Estimated by a model fitted to DFT

| Compound | Space group | Case | Theory | Remark | Result |
|---|---|---|---|---|---|
| YOF | #166 | Sb interstitial migration, rhombohedral, q=+1 | surrogate hybrid DFT (HSE06) | - | migration barrier 1.4 eV |
| diamond (C) | - | nearest-neighbor S_C–Crᵢ pair | ML-predicted hybrid DFT (HSE06) | - | binding energy (positive if they attract) (Fermi level at the conduction band's bottom) 3.27 eV |
| wurtzite GaN | P63mc | interstitial H next to interstitial Na | surrogate hybrid DFT (HSE06) | - | binding energy (positive if they attract) (between neutral defects) 1.66 eV |
| α-quartz SiO₂ | - | nearest-neighbor Al_Si–Br_O pair | ML-estimated hybrid DFT (HSE06) | - | binding energy (positive if they attract) (Al_Si(-1) + Br_O(+1) → Al_Si–Br_O(0)) 1.83 eV |
| wurtzite AlN | P63mc | Zr on Al's site next to interstitial Na | surrogate hybrid DFT (HSE06) | shallow levels aren't counted | transition level below conduction band (0/-1) 0.27 eV |
| c-BN | - | nearest-neighbor Al_B–Naᵢ pair | estimated hybrid DFT (HSE06) | shallow levels aren't counted | transition level below conduction band (+1/0) 0.32 eV |
| 4H-SiC | P63mc | As on Si's site next to Mg on Si's site | estimated hybrid DFT (HSE06) | - | binding energy (positive if they attract) (Fermi level at the valence band's top) -0.15 eV |
| theta-Al₂O₃ | #12 | nearest-neighbor F_O–Re_Al pair | estimated hybrid DFT (HSE06) | - | binding energy (positive if they attract) (F_O(+1) + Re_Al(-1) → F_O–Re_Al(0)) 1.09 eV |
| tetragonal SrTiO3 | I4/mcm | B on Sr's site next to Fe on Sr's site | ML-hybrid DFT (HSE06) | - | binding energy (positive if they attract) (B_Sr(-1) + Fe_Sr(-1) → B_Sr–Fe_Sr(-2)) 0.19 eV |
| zinc-blende GaAs | #216 | nearest-neighbor Cᵢ–Liᵢ pair | ML-estimated hybrid DFT (HSE06) | - | binding energy (positive if they attract) (C_i(-1) + Li_i(+1) → C_i–Li_i(0)) 0.81 eV |
| baddeleyite-type HfO₂ | - | nearest-neighbor Feᵢ–Niᵢ pair | ML-estimated hybrid DFT (HSE06) | - | binding energy (positive if they attract) (Fe_i(+2) + Ni_i(+2) → Fe_i–Ni_i(+4)) -0.62 eV |
| cubic Y₂O₃ | #206 | nearest-neighbor Be_Y–Zn_Y pair | estimated hybrid DFT (HSE06) | - | binding energy (positive if they attract) (Be_Y(-1) + Zn_Y(-3) → Be_Y–Zn_Y(-4)) -0.23 eV |